Machine-learning estimates, not calculations

Q: What does ML-estimated HSE06 give for the Fe_i-H_i complex in molybdenite (MoS2) (space group P63/mmc) (remark: shallow levels aren't counted)?
A: The +1/0 charge-state transition energy above the VBM is 1.09 eV.

Q: What does surrogate HSE06 give for the nearest-neighbour pair of a single Mg atom replacing B and a single W atom replacing B in cubic BAs (space group F-43m) (remark: shallow levels aren't counted)?
A: The +1/0 level relative to the VBM is 1.08 eV.

Q: What does estimated HSE06 give for beryllium at a boron site beside arsenic replacing a nitrogen atom in cubic BN (remark: shallow levels aren't counted)?
A: The thermodynamic +1/0 level above the valence band is 1.24 eV.

Q: What does ML-estimated HSE06 give for Cl on O's site next to In on Ge's site in α-quartz GeO2 (space group P3121) (remark: shallow levels aren't counted)?
A: The transition level above valence band (+2/+1) is 0.15 eV.

Q: What does estimated HSE06 give for Si substituting for O immediately neighbouring the V_Zr defect in monoclinic ZrO2 (space group P21/c) (remark: shallow levels aren't counted)?
A: The +2/0 thermodynamic level (from VBM) is 2.79 eV.

Task: estimate the surrogate HSE06 result for the La_Si-O_i pair in silicon (remark: shallow levels aren't counted).
Answer: transition level for 0/-1 relative to the VBM 0.98 eV

Q: What does surrogate HSE06 give for B on Al's site next to Mn on Al's site in wurtzite AlN (remark: shallow levels aren't counted)?
A: The ε(+2/+1) referenced to the valence band edge is 0.84 eV.

Q: What does ML-HSE06 give for the Sr-on-Al substitution immediately neighbouring an interstitial Cu atom in α-Al2O3 (remark: shallow levels aren't counted)?
A: The transition level above valence band (+3/+2) is 0.39 eV.

Q: What does ML-estimated HSE06 give for a complex of a Mn_i interstitial and interstitial N in monoclinic HfO2 (space group P21/c) (remark: shallow levels aren't counted)?
A: The (+6/+5) level measured from the valence band maximum is 1.05 eV.

Task: estimate the estimated HSE06 result for the 1NN complex of a single O vacancy with the Li_i defect in Hf0.5Zr0.5O2 in hafnia's polar orthorhombic form, with Hf and Zr in alternate (001) planes (remark: shallow levels aren't counted).
Answer: +3/+1 ionization level above the VBM 3.48 eV

Task: estimate the estimated HSE06 result for the In_Si-V_Si complex in hafnon, HfSiO4 (remark: shallow levels aren't counted).
Answer: energy of the -2/-5 transition above the valence band top 3.44 eV

Task: estimate the ML-HSE06 result for Na on the Ga sublattice directly beside an extra N atom between lattice sites in β-Ga2O3 (remark: shallow levels aren't counted).
Answer: ε(-1/-2) above the valence band maximum 3.46 eV

Task: estimate the ML-HSE06 result for C replacing an O atom next to Cl in place of one O atom in wurtzite BeO (remark: shallow levels aren't counted).
Answer: energy of the +2/+1 transition above the valence band top 2.17 eV

Task: estimate the ML-predicted HSE06 result for the Ag_Y-O_i complex in cubic Y2O3 (remark: shallow levels aren't counted).
Answer: -1/-2 level relative to the VBM 2.02 eV

Q: What does ML-predicted HSE06 give for the Ru_Si substitutional defect immediately neighbouring In occupying one Si site in 4H-SiC (space group P63mc) (remark: shallow levels aren't counted)?
A: The E(+1/0) − E_VBM is 1.3 eV.

Q: What does surrogate HSE06 give for the As_Cu-Ta_Cu complex in cuprite Cu2O (remark: shallow levels aren't counted)?
A: The +2/+1 level relative to the VBM is 1.22 eV.